Rough figures, taken from calculations and perturbed at random

orthorhombic HfO2 [No. 29], C_O-Ta_Hf complex / approximate HSE06 (remark: C_O–Ta_Hf(+7) may not be converged; the host may rearrange around C_O(+6); C_O(+6) may not be converged) / binding energy of the complex (C_O (q = +6) + Ta_Hf (q = +1) → (C_O–Ta_Hf) (q = +7), isolated defects minus complex): -1.3 eV
alpha-quartz SiO2 [No. 154], Ga_Si-Mg_Si complex / approximate HSE06 (remark: the host may rearrange around Mg_Si(0)) / binding energy of the complex (Ga_Si (q = 0) + Mg_Si (q = 0) → (Ga_Si–Mg_Si) (q = 0), isolated defects minus complex): 2.62 eV